Estimates for ideal, clean interfaces

formula & theory & remark & work of separation [J/m²] \\
\hline
CdSiAs$_2$(110) on top of BaCu$_2$Se$_2$(100) & ML-predicted r2SCAN+rVV10 & - & 1.08 \\
Zr$_2$InN(0001) on top of V$_3$Ge(111) & ML-predicted r2SCAN+rVV10 & - & 4.09 \\
Co$_2$B(101) on top of NiSi(001) & ML-predicted r2SCAN+rVV10 & - & 4.31 \\
Sc$_2$C(0001) on top of LaOCl(001) & ML-predicted r2SCAN+rVV10 & this method failed a lab check: work of separation & 0.93 \\
P-6m2 WC(10-10) on Fm-3m YSe(100) & ML-predicted r2SCAN+rVV10 & - & 2.64 \\
Al$_3$Sc(111) bonded to HfC(110) & ML-predicted r2SCAN+rVV10 & this method has passed no lab check, and failed one on pairs that react & 4 \\
SrAg$_5$(0001) on top of hexagonal NbN(10$\bar{1}$0) & ML-predicted r2SCAN+rVV10 & - & 1.91 \\
CdZnTe$_2$(001) [zincblende (100)] on top of CaS(100) & ML-predicted r2SCAN+rVV10 & - & 0.47 \\